Estimates for ideal, clean interfaces

Pm-3m TmAu(100) on Amm2 BaTiO3(100) by surrogate r2SCAN+rVV10 (remark: this method failed a lab check: work of separation) → work of separation 2.83 J/m²
tetragonal Ba2ZnN2(001) with a monoclinic HfO2(10-1) overlayer by surrogate r2SCAN+rVV10 → work of separation 1.51 J/m²
cubic Li2AgSb(110) with a rhombohedral PdCoO2(0001) overlayer by surrogate r2SCAN+rVV10 (remark: this method failed a lab check: work of separation) → work of separation 3.07 J/m²
tetragonal Nb3Si(100) with a B2 TbMg(100) overlayer by surrogate r2SCAN+rVV10 → work of separation 3.08 J/m²
hexagonal TaS2(0001) with a hexagonal SrAg5(0001) overlayer by surrogate r2SCAN+rVV10 → work of separation 1.83 J/m²
P63/mmc NbSe2(0001) on Fm-3m HfN(100) by surrogate r2SCAN+rVV10 → work of separation 1.9 J/m²
P6/mmm YCu5(10-10) on I4/mmm NbGa3(112) by surrogate r2SCAN+rVV10 → work of separation 2.77 J/m²
tetragonal BaTiO3(100) with a bct Pa(110) overlayer by surrogate r2SCAN+rVV10 (remark: this method failed a lab check: work of separation) → work of separation 2.99 J/m²
trigonal Hf2N2S(0001) with a cubic CoSi(111) overlayer by surrogate r2SCAN+rVV10 (remark: this method failed a lab check: work of separation) → work of separation 2.98 J/m²
cubic ThN(111) with a monoclinic Pt3Si(110) overlayer by surrogate r2SCAN+rVV10 → work of separation 4.57 J/m²
Fd-3m Ti2C(100) on Pm-3m ScPd3(100) by surrogate r2SCAN+rVV10 → work of separation 3.31 J/m²
tetragonal MnF2(100) with a cubic YPd3(110) overlayer by surrogate r2SCAN+rVV10 (remark: this method failed a lab check: work of separation) → work of separation 1.61 J/m²